We used a machine-learned model to estimate what the named method would give for every value below; these are not calculations or measurements. Some random noise has been added.

Based on estimated HSE06, the total binding energy (energy released on assembling the neutral cluster from isolated neutral defects) for a cluster of two B and two In substituted next to a vacancy in diamond cubic Si (Fd-3m) is estimated at 4.59 eV.
With exchange and correlation described by estimated HSE06, the binding energy (positive if they attract) (between neutral defects) for the $\mathrm{Sb_{Ge}}$–$\mathrm{Sc_{Si}}$ pair in zinc blende GeSi (F$\bar{4}$3m, an ordered alloy) is 2.0 eV.
The estimated HSE06 number for the binding energy (positive if they attract) (between neutral defects) of Sn on Si's site next to Ta on Ge's site in zinc-blende SiGe (F-43m, an ordered alloy) is 1.0 eV.
Using estimated HSE06, we find that the stepwise interstitial binding energy for one ruthenium atom in an interstitial position held at the vacancy-dopant cluster Ge4V in diamond cubic Si (Fd-3m) (remark: all defects neutral) is 3.0 eV.
For Ga on Ge's site next to interstitial Ag in diamond-cubic Ge (Fd-3m), estimated HSE06 gives the association energy (neutral pair from neutral constituents, positive means attraction) as 1.0 eV.
Our estimated HSE06 estimate of the interstitial trapping energy (energy before capture minus energy after, neutral charge states throughout) for Si-I containing the Co_i defect attached to the vacancy-centred AlV cluster is about 2.9 eV.
If you need the interstitial trapping energy for the Bi4V complex in diamond-cubic Ge (Fd-3m) after capturing the Mn_i defect (remark: all defects neutral), estimated HSE06 gives 1.40 eV.
